Estimated by a model fitted to DFT

Formula	Symmetry	Case	Theory	Result
diamond-cubic germanium	Fd3̄m, no. 227	Feᵢ–Hᵢ	surrogate HSE06 hybrid DFT	pairing energy (> 0 is attractive) for neutral pair from neutral constituents 1.45 eV
4H-silicon carbide	P6₃mc, no. 186	B_Si–Mg_Si	surrogate HSE06 hybrid DFT	pairing energy (> 0 is attractive) for B_Si⁻ + Mg_Si⁻ → (B_Si-Mg_Si)²⁻ -0.02 eV
diamond cubic silicon	-	Coᵢ–Naᵢ	ML-predicted HSE06 hybrid DFT	pairing energy (> 0 is attractive) for Coᵢ⁺ + Naᵢ⁺ → (Coᵢ-Naᵢ)²⁺ -0.28 eV
w-aluminum nitride	-	Y_Al–Zn_Al	ML-HSE06 hybrid DFT	pairing energy (> 0 is attractive) for neutral pair from neutral constituents 0.16 eV